Learned estimates of DFT results for real and hypothetical materials (not first-principles results).

## ZnBeSe₂ (I4̄2d), Li at the Zn position
ML-hybrid DFT (HSE06) results
remark: further charges may be stable
transition level above valence band (0/-1): 0.14 eV

## ordered Cd₀.₈₇₅Zn₀.₁₂₅Te (F4̄3m), Pr at the Cd position
an ML model of the study of a defect (r2SCAN+rVV10, against HSE06's band edges) results
remark: further charges may be stable
defect's formation energy in mid-gap, under the growth that favours it: 1.20 eV

## ZrSnO4 (Cmmm), Al on Sn's site
an ML model of the study of a defect (r2SCAN, against HSE06's band edges, with one trapped carrier's self-interaction removed) results
remark: further charges may be stable
defect's formation energy in mid-gap, under the growth that favours it: 1.14 eV

## TlYTe2 (P63/mmc), neutral Te vacancy, Te-rich
ML-r2SCAN+rVV10 results
formation energy: 3.85 eV

## (010) BiSc₅Se₄ surface (Immm)
ML-DFT (r2SCAN) results
surface energy: 0.42 J/m²

## Ag3CrF6 (P21/c)
ML-DFT (r2SCAN) results
bulk modulus: 60 GPa

## Ba₃Nd₄Y₂Fe₃S₁₅ (P1̄)
ML-r2SCAN+rVV10 results
mean lattice thermal conductivity with one isotope of each element at 300 K by the Boltzmann equation in r2SCAN: 1.17 W/(m K)

## Sb₃Ta–a-HfO₂ interface
ML-DFT (r2SCAN) results
remark: a learned potential made the glass; this method failed a lab check
effective work function: 4.60 eV

## film of MgY on AlGaN₂ (0001)
ML-r2SCAN with HSE06 band edges results
remark: this method failed a lab check
electron barrier: 0.94 eV

## film of Au (111) on Ti₂N (101)
ML-r2SCAN+rVV10 results
remark: this method failed a lab check
work of separation: 3.07 J/m²

## film of Pd (111) on N-terminated tungsten carbide-type TaN (0001)
ML-r2SCAN+rVV10 results
remark: this method failed a lab check
work of separation: 2.79 J/m²

## junction between LaInₓY₁₋ₓO₃ (x = 0.5) and KNbO₃ grown on Ba₀.₅Pb₀.₅SnO₃(001)
an ML model of a dielectric-dependent hybrid + spin-orbit coupling results
remark: this method failed a lab check
hole barrier from the first layer into the second: -0.35 eV

## Cd₆Te₂AsSe₅ (Cm)
ML-r2SCAN+rVV10 results
estimated band gap: 0.00 eV

## DyTaN₂ (P6₃/mmc)
ML-DFT (r2SCAN) results
formation energy: -1.68 eV per atom

## HoMg3Ag2 (P63/mmc)
ML-DFT (r2SCAN) results
plasma frequency: 4.40 eV

## PbYCuSe₃ (Cmcm)
ML-DFT (r2SCAN) results
electronic permittivity: 9.8

## ScSb₃Se₇ (P6̄2c)
ML-HSE06+D3 results
formation energy: -0.56 eV per atom

## junction between La₀.₅Bi₀.₅Sc₀.₇₅In₀.₂₅O₃ and PbTiO₃ grown on NdScO₃(001)
an ML model of a dielectric-dependent hybrid + spin-orbit coupling results
remark: this method failed a lab check
hole barrier from the first layer into the second: -0.33 eV

## TiC (100)/PdGe (011) interface
ML-r2SCAN+rVV10 results
remark: this method failed a lab check
work of separation: 1.67 J/m²

## AlTa4Te4Se4 (F-43m), (311) surface
ML-r2SCAN+rVV10 results
surface energy: 0.63 J/m²

## junction between β-(AlₓGa₁₋ₓ)₂O₃ (x = 0.375) and β-AlₓIn₁₋ₓGaO₃ (x = 0.5) grown on β-Al₀.₅In₀.₂₅Ga₁.₂₅O₃(001)
an ML model of a dielectric-dependent hybrid + spin-orbit coupling results
remark: this method failed a lab check
hole barrier from the first layer into the second: -0.25 eV

## Y₂CuScTe₅ (P1̄)
ML-hybrid DFT (HSE06) results
estimated band gap: 0.84 eV

## LiZn4P3 (Cmcm), (010) surface
ML-DFT (r2SCAN) results
ionization potential: 4.43 eV

## ZnBi₂O₄ (Pc)
ML-DFT (r2SCAN) results
remark: without LO-TO splitting
highest zone-center phonon frequency: 616 cm⁻¹

## I4/mmm Bi2O2Te(103) on I4/mmm Sm2O2Te(103)
ML-r2SCAN+rVV10 with HSE06 band edges results
remark: 4f levels left out
valence offset (film less substrate): 0.19 eV

## CuSe₂ (010) on a hexagonal Si₃N₄ (101̄0) substrate
ML-r2SCAN+rVV10 with HSE06 band edges results
remark: this method failed a lab check
electron barrier: 4.25 eV

## C17H12O5 (P21)
ML-r2SCAN+rVV10 results
hole mass: 8.6 m_e

## SnMo₂S₅ (P4̄m2)
ML-r2SCAN+rVV10 results
hole mass: 1.53 m_e

## Gd₂Ni₂O₅ (C2/c)
ML-DFT (r2SCAN) results
bulk modulus: 148 GPa

## SnNb4S8 (F-43m)
ML-hybrid DFT (HSE06) results
estimated band gap: 0.09 eV

## CsYSe₂ (R3̄m)
ML-hybrid DFT (HSE06) results
estimated band gap: 2.65 eV

## SnAgGe2 (Cmcm), (131) surface
an ML model of the study of adsorption in HSE06+D4 (starting from r2SCAN's structures) results
adsorption energy of CO by HSE06+D4: -0.36 eV